Machine-learning estimates, not calculations

surrogate r²SCAN+rVV10 run on film of Ag2O(110) [Pn-3m] on La2O2S(01-11) [P-3m1] finished: work of separation = 1.36 J/m2
surrogate r²SCAN+rVV10 run on film of NbP(101) [I41md] on AuSn(0001) [P63/mmc] finished: work of separation = 2.31 J/m2
surrogate r²SCAN+rVV10 run on film of MoO2(10-1) [P21/c] on Bi2MgO6(101) [P42/mnm] (remark: this method failed a lab check: work of separation) finished: work of separation = 2.77 J/m2
surrogate r²SCAN+rVV10 run on V(110) on PtSi(210) (MnP structure) (remark: this method has passed no lab check, and failed one on pairs that react) finished: work of separation = 3.86 J/m2
surrogate r²SCAN+rVV10 run on film of Zr2Se(010) [Pnnm] on SbI3(0001) [R-3] (remark: this method failed a lab check: work of separation) finished: work of separation = 1.64 J/m2
surrogate r²SCAN+rVV10 run on film of V(100) [Im-3m] on CoGa(111) [Pm-3m] finished: work of separation = 5.05 J/m2
surrogate r²SCAN+rVV10 run on film of HfSiS(001) [P4/nmm] on Bi2MgO6(100) [P42/mnm] (remark: this method failed a lab check: work of separation) finished: work of separation = 1.44 J/m2
surrogate r²SCAN+rVV10 run on film of FeAl3Si2(110) [Pbcn] on TiAl(110) [P4/mmm] finished: work of separation = 3.15 J/m2
surrogate r²SCAN+rVV10 run on film of TiAl(001) [P4/mmm] on TaN(10-10) [P-6m2] finished: work of separation = 5.37 J/m2
surrogate r²SCAN+rVV10 run on film of CaSO4(010) [Cmcm] on Ba2NF(01-12) [R-3m] finished: work of separation = 0.29 J/m2
surrogate r²SCAN+rVV10 run on Al(111) on ReO3(110) (rhenium trioxide structure) (remark: this method has passed no lab check, and failed one on pairs that react) finished: work of separation = 2.06 J/m2
surrogate r²SCAN+rVV10 run on film of InAs(110) [F-43m] on AgCoO2(10-10) [P63/mmc] finished: work of separation = 0.8 J/m2
surrogate r²SCAN+rVV10 run on film of PdSb2(100) [Pa-3] on Pd(110) [Fm-3m] finished: work of separation = 3.05 J/m2
surrogate r²SCAN+rVV10 run on film of InGa3N4(010) [Cm] [wurtzite (11-20)] on NaMgF3(010) [Pnma] finished: work of separation = 1.5 J/m2
surrogate r²SCAN+rVV10 run on film of CaPtO3(110) [Cmcm] on Ga2O3(01-12) [R-3c] finished: work of separation = 1.45 J/m2
surrogate r²SCAN+rVV10 run on film of V8N(100) [P42/mnm] on IrAs3(110) [Im-3] (remark: this method failed a lab check: work of separation) finished: work of separation = 3.77 J/m2
surrogate r²SCAN+rVV10 run on film of V2AlC(0001) [P63/mmc] on AgGaTe2(101) [I-42d] (remark: this method failed a lab check: work of separation) finished: work of separation = 2.73 J/m2
surrogate r²SCAN+rVV10 run on film of Nb5Se4(110) [I4/m] on PbS(100) [Fm-3m] (remark: this method failed a lab check: work of separation) finished: work of separation = 0.63 J/m2
surrogate r²SCAN+rVV10 run on film of Na(100) [Im-3m] on RuAl(100) [Pm-3m] finished: work of separation = 1.8 J/m2
surrogate r²SCAN+rVV10 run on Pm-3m PdCu3(110) on P4/mbm Hf3Si2(100) finished: work of separation = 4 J/m2
surrogate r²SCAN+rVV10 run on film of Mo5Si3(101) [I4/mcm] on Si2N2O(110) [Cmc21] (remark: this method failed a lab check: work of separation) finished: work of separation = 2.67 J/m2
surrogate r²SCAN+rVV10 run on R-3m KHoS2(10-14) on Fm-3m CaSe(100) finished: work of separation = 1.05 J/m2
surrogate r²SCAN+rVV10 run on film of Sr2Sn(001) [Pnma] on Rh2O3(100) [Pbcn] finished: work of separation = 2.63 J/m2
surrogate r²SCAN+rVV10 run on film of Pt2Si(101) [I4/mmm] on Co2FeAl(110) [Fm-3m] finished: work of separation = 3.21 J/m2
surrogate r²SCAN+rVV10 run on film of Cu3Al(100) [Pmmn] on TiGe2(010) [Fddd] finished: work of separation = 2.33 J/m2
surrogate r²SCAN+rVV10 run on film of Ta5Si3(110) [I4/mcm] on NiAs(10-10) [P63/mmc] finished: work of separation = 3.53 J/m2
surrogate r²SCAN+rVV10 run on film of W(110) [Im-3m] on GdGaO3(001) [Pnma] (remark: this method failed a lab check: work of separation) finished: work of separation = 2.69 J/m2
surrogate r²SCAN+rVV10 run on film of GeO2(10-10) [P3121] on MgAl2O4(111) [Fd-3m] finished: work of separation = 2.68 J/m2
surrogate r²SCAN+rVV10 run on film of YbSi2(11-21) [P6/mmm] on NaHoS2(10-14) [R-3m] (remark: this method failed a lab check: work of separation) finished: work of separation = 0.86 J/m2
surrogate r²SCAN+rVV10 run on film of ZrW2(111) [Fd-3m] on YPtSb(110) [F-43m] (remark: this method failed a lab check: work of separation) finished: work of separation = 3.1 J/m2
surrogate r²SCAN+rVV10 run on interface between CuPd(110) and monoclinic tungsten trioxide-type WO3(−101) (remark: this method failed a lab check: a work of adhesion's change between two substrates) finished: work of separation = 0.7 J/m2
surrogate r²SCAN+rVV10 run on film of Co(0001) [P63/mmc] on Ga(100) [Cmce] finished: work of separation = 3.24 J/m2